{"formula": "CuZn(110) in contact with molybdite-type MoO3(100)", "xc": "ML-r²SCAN+rVV10", "remark": "this method failed a lab check", "work of separation [J/m²]": 0.8}
{"formula": "Pm-3m KNiF3(100) on Fd-3m Ge(110)", "xc": "ML-r²SCAN+rVV10 with HSE06 band edges", "valence offset (film less substrate) [eV]": -3.2}
{"formula": "orthorhombic ZrO7N2", "sg": "Pna21", "xc": "ML-r2SCAN meta-GGA", "remark": "without LO-TO splitting", "highest zone-center phonon frequency [cm-1]": 1620}
{"formula": "(201)-oriented orthorhombic Ni2MnGe3 surface", "sg": "Cmmm", "xc": "ML-r2SCAN meta-GGA", "surface energy [J/m2]": 1.3}
{"formula": "(010)-oriented orthorhombic Al6Ag5 surface", "sg": "Cmmm", "xc": "ML-r2SCAN meta-GGA", "surface energy [J/m2]": 0.8}
{"formula": "Sb3AsTe6", "sg": "Pnma", "xc": "ML-r²SCANh", "electronic permittivity": 21}
{"formula": "(20-21)-oriented hexagonal Au surface", "sg": "P63/mmc", "xc": "ML-r2SCAN meta-GGA", "work function [eV]": 5.1}
{"formula": "tetragonal Cr2LaSi2C", "sg": "P4/mmm", "xc": "ML-DFT (PBEsol)", "phonon-limited resistivity at 300 K [μΩ cm]": 59}
{"formula": "La2Zr2O7(110)/PrOBr(001) heterojunction", "xc": "ML-r²SCAN+rVV10 with HSE06 band edges", "remark": "4f levels left out", "valence offset (film less substrate) [eV]": 1.1}
{"formula": "amorphous Ge41Y34Al17Ti8 oxynitride with 16% N", "xc": "an ML model of a learned potential", "density [g/cm³]": 4.3}
{"formula": "triclinic Sc2S3", "sg": "P-1", "case": "Sc-site Mg, in the growth that favours it most", "xc": "ML-r²SCAN with HSE06 band edges", "remark": "further charges may be stable", "formation energy with Fermi level in mid gap [eV]": 0.3}
{"formula": "La(111) in contact with antifluorite-type Li2O(111)", "xc": "ML-r²SCAN+rVV10 with HSE06 band edges", "electron barrier [eV]": 3.5}
{"formula": "Ta3La gate on a-Al2O3", "xc": "ML-r2SCAN meta-GGA", "remark": "a learned potential made the glass; this method failed a lab check", "effective work function [eV]": 3.4}
{"formula": "non-crystalline La2O3–HfO2–ZrO2 (29.9 mol% La2O3, 49.4 mol% HfO2, 20.8 mol% ZrO2)", "xc": "ML-r²SCAN with HSE06's shift", "remark": "a learned potential made the glass; this method failed a lab check", "estimated Tauc gap [eV]": 5.3}
{"formula": "monoclinic Sc6AsPt5Se6", "sg": "P21", "xc": "ML-HSE06 hybrid DFT", "estimated band gap [eV]": 0.0}
{"formula": "amorphous Mo46Al31Si23 oxynitride with 50% N", "xc": "ML-r2SCAN meta-GGA", "remark": "a learned potential made the glass", "static dielectric constant": 15}
{"formula": "monoclinic As2O5", "sg": "C2/m", "case": "at 300 K", "xc": "ML-r²SCAN+rVV10", "isotopically pure lattice thermal conductivity [W/(m K)]": 12}
{"formula": "crystalline HfWN2 on amorphous HfO2", "xc": "ML-r2SCAN meta-GGA", "remark": "a learned potential made the glass; this method failed a lab check", "effective work function [eV]": 4.4}
{"formula": "tetragonal Sn2InPd9", "sg": "P4/mmm", "xc": "ML-r2SCAN meta-GGA", "bulk modulus [GPa]": 164}
{"formula": "interface of In0.3125Al0.125Ga0.5625N with InP on GaN(0001)", "xc": "ML-HSE06 + spin-orbit coupling", "remark": "this method failed a lab check", "electron barrier from the first layer into the second [eV]": 0.2}
{"formula": "tungsten in palladium at 650 K", "xc": "ML-r2SCAN meta-GGA", "free energy of segregation to grain boundaries [eV]": -0.2}
{"formula": "Ca2Mg3Sc2Te8", "sg": "P-3m1", "case": "(11-22) surface, from the bulk band edges", "xc": "ML-HSE06 hybrid DFT", "ionization energy [eV]": 5.1}
{"formula": "interface of β-(In0.125Ga0.875)2O3 with β-(Al0.625Ga0.375)2O3 on β-In0.25Ga1.75O3(010)", "xc": "an ML model of a dielectric-dependent hybrid + spin-orbit coupling", "remark": "this method failed a lab check", "electron barrier from the first layer into the second [eV]": 1.4}
{"formula": "rhombohedral ZnBaS2", "sg": "R3m", "xc": "ML-r²SCAN+rVV10", "mean lattice thermal conductivity with one isotope of each element at 300 K by the Boltzmann equation in r2SCAN [W/(m K)]": 2.0}
{"formula": "rhombohedral Cr3Ta2Se9", "sg": "R-3", "xc": "ML-r2SCAN meta-GGA", "plasma frequency [eV]": 1.2}
{"formula": "non-crystalline Hf0.92Si0.08O0.8N0.8", "xc": "ML-r²SCAN+rVV10", "remark": "a learned potential made the glass", "Young's modulus [GPa]": 165}
{"formula": "(001)-oriented monoclinic PtSrAs2O5 surface", "sg": "P21/c", "case": "from the bulk band edges", "xc": "ML-HSE06 hybrid DFT", "ionization energy [eV]": 6.0}
{"formula": "P42/nmc HfO2(001) on I-4 BPO4(100)", "xc": "ML-r²SCAN+rVV10", "remark": "this method failed a lab check", "work of separation [J/m²]": 1.2}
{"formula": "Pt(001) on LaOBr(001) (matlockite structure)", "xc": "ML-r²SCAN+rVV10 with HSE06 band edges", "electron barrier [eV]": 2.1}
{"formula": "(20-21)-oriented hexagonal Ba5P3O12Cl surface", "sg": "P63/m", "xc": "ML-r2SCAN meta-GGA", "surface energy [J/m2]": 0.7}
{"formula": "monoclinic Rb2Mn2C12O12·2H2O", "sg": "P21/c", "xc": "ML-r²SCAN+rVV10", "shear modulus [GPa]": 14}
{"formula": "orthorhombic HgMgBaTe3", "sg": "Cmcm", "case": "at 300 K", "xc": "ML-r²SCAN+rVV10", "isotopically pure lattice thermal conductivity [W/(m K)]": 0.5}